Estimates, from a fitted model

The tabulated ML-estimated shear modulus μ of Cr0.2Ti0.8B1.97 is 220 gigapascals.
The tabulated ML-estimated lowest direct gap of Ga1.87Fe0.13O3 is 4.00 eV.